crystal & symmetry & case & theory & E_vac − E_VBM [eV] \\
\hline
(11-1)-oriented Sr₃Al₂S₆ surface & C2/c & from the bulk band edges & ML-HSE06 & 5.8 \\
Zr₃O₅(O₂) & P2₁/c & (100) facet, from the bulk band edges & ML-r2SCAN+rVV10 & 6.9 \\